Output of a DFT surrogate for known or invented materials.

Li₈As₂Te(112) surface in Immm, from the bulk band edges by ML-HSE06 -> E_vac − E_VBM 3.79 eV
Zn₂SiO₄(010) surface in Pnma, from the bulk band edges by ML-r2SCAN -> E_vac − E_VBM 7.91 eV
Fr₃VOF₅(001) surface in I4mm, from the bulk band edges by ML-r2SCAN+U -> E_vac − E_VBM 3.21 eV
SrCaW₂O₈(310) surface in Pbcn, from the bulk band edges by ML-r2SCAN -> E_vac − E_VBM 7.88 eV
TlPbBr₃(001) surface in Pnma, from the bulk band edges by ML-r2SCAN+rVV10 -> E_vac − E_VBM 6.28 eV
NaSr₆NpSe₆O₂(131̄) surface in Pm, from the bulk band edges by ML-r2SCAN+rVV10 -> E_vac − E_VBM 3.23 eV
CaPbF₄(130) surface in Cmc2₁, from the bulk band edges by ML-r2SCAN -> E_vac − E_VBM 6.73 eV
Pb4TiSn2TeO13 in P-1, (010) surface, from the bulk band edges by ML-r2SCAN -> E_vac − E_VBM 6.14 eV
CaAl₃O₅(OH) in Pna2₁, (100) surface plane, from the bulk band edges by ML-r2SCAN -> E_vac − E_VBM 6.67 eV
LiHfGeTaO6 in R3m, (10-17) surface, from the bulk band edges by ML-r2SCAN+U -> E_vac − E_VBM 6.29 eV
BaTa2O6 in C2/c, (021) surface, from the bulk band edges by ML-r2SCAN -> E_vac − E_VBM 6.93 eV
Cd₃Sb₂O₆(1̄11) surface in P1̄, from the bulk band edges by ML-r2SCAN -> E_vac − E_VBM 5.73 eV
Mg₃ZnO₄(110) surface in Pmn2₁, from the bulk band edges by ML-HSE06 -> E_vac − E_VBM 6.80 eV
In₂TeS₄(110) surface in I4/m, from the bulk band edges by ML-r2SCAN+rVV10 -> E_vac − E_VBM 5.70 eV
Li5AgO4 in Fddd, (013) surface, from the bulk band edges by ML-r2SCAN -> E_vac − E_VBM 5.10 eV
CaCu₂O₄(021) surface in Cmcm, from the bulk band edges by ML-HSE06 -> E_vac − E_VBM 7.18 eV